A fitted model's guesses.

orthorhombic Li$_6$GeSbPd$_2$S$_4$ (space group Cmc2$_1$) by ML-r2SCAN -> cohesive energy E$_c$ including the spin-orbit interaction 3.56 eV/atom
SrLaAgTe3 (space group P21/m) by ML-r²SCAN+rVV10 -> cohesive energy E$_c$ including the spin-orbit interaction 4.14 eV/atom
orthorhombic Cr$_4$NbB$_6$ (space group Cmmm) by ML-r2SCAN -> cohesive energy E$_c$ including the spin-orbit interaction 5.74 eV/atom
Ba3CaGe2O6 (space group I4/mmm) by ML-r2SCAN -> cohesive energy E$_c$ including the spin-orbit interaction 5.23 eV/atom
monoclinic Ga$_2$IrNb$_3$O$_{12}$ (space group P2$_1$/c) by ML-r2SCAN -> cohesive energy E$_c$ including the spin-orbit interaction 6.03 eV/atom
rhombohedral Ca$_2$Rh$_3$Ni (space group R$\bar{3}$m) by ML-r2SCAN -> cohesive energy E$_c$ including the spin-orbit interaction 4.50 eV/atom
monoclinic HfMoTi$_2$C$_4$ (space group P2/m) by ML-r2SCAN -> cohesive energy E$_c$ including the spin-orbit interaction 7.20 eV/atom
tetragonal MgAu$_4$ (space group I4/m) by ML-r2SCAN -> cohesive energy E$_c$ including the spin-orbit interaction 3.52 eV/atom
trigonal CsRb$_3$Fr$_2$Sb$_2$ (space group P3m1) by ML-r²SCAN+rVV10 -> cohesive energy E$_c$ including the spin-orbit interaction 1.82 eV/atom
tetragonal K$_2$PtBr$_4$ (space group I4/mmm) by ML-r²SCAN+rVV10 -> cohesive energy E$_c$ including the spin-orbit interaction 3.03 eV/atom
hexagonal Sc$_6$VBi$_2$ (space group P$\bar{6}$2m) by ML-r2SCAN -> cohesive energy E$_c$ including the spin-orbit interaction 3.98 eV/atom
tetragonal Sr$_3$CdSn$_3$As$_8$Au$_6$ (space group P4/mmm) by ML-r²SCAN+rVV10 -> cohesive energy E$_c$ including the spin-orbit interaction 3.51 eV/atom